Learned estimates of DFT results for known or invented materials (not simulated directly):

Task: estimate the ML-r²SCAN with HSE06 band edges result for Sn at the Sb position in Mg$_{3}$ZnSb$_{4}$ (No. 4) (remark: further charges may be stable).
Answer: acceptor level (−1/0) above E$_{v}$ 0.12 eV

Task: estimate the ML-HSE06 hybrid DFT result for a Ba-on-Li antisite defect in LiBaP (No. 161) (remark: further charges may be stable).
Answer: acceptor level (−1/0) above E$_{v}$ 1.62 eV

Q: What does ML-DD-RSH-CAM give for Si at the Sc position in Sc$_{2}$B$_{3}$N$_{5}$ (No. 5) (remark: further charges may be stable)?
A: The acceptor level (−1/0) above E$_{v}$ is 3.46 eV.

Q: What does ML-HSE06 hybrid DFT give for N on O's site in ScSbO3 (Pnma) (remark: further charges may be stable)?
A: The acceptor level (−1/0) above E$_{v}$ is 0.65 eV.

Q: What does ML-r²SCAN with HSE06 band edges give for Ti on P's site in Ba2Ca2BiPO (I4mm) (remark: further charges may be stable)?
A: The acceptor level (−1/0) above E$_{v}$ is 0.89 eV.

Q: What does ML-r²SCAN with HSE06 band edges give for Mn at the Nb position in Ba$_{2}$GaNbO$_{6}$ (No. 225) (remark: further charges may be stable)?
A: The acceptor level (−1/0) above E$_{v}$ is 1.26 eV.

Q: What does ML-HSE06 hybrid DFT give for a Hg-on-Se antisite defect in Mg$_{3}$HgSe$_{4}$ (No. 215) (remark: further charges may be stable)?
A: The acceptor level (−1/0) above E$_{v}$ is 2.52 eV.

Task: estimate the ML-r²SCAN+rVV10 with HSE06 band edges result for Al at the Si position in Ba$_{2}$SiSe$_{4}$ (No. 11) (remark: further charges may be stable).
Answer: acceptor level (−1/0) above E$_{v}$ 0.76 eV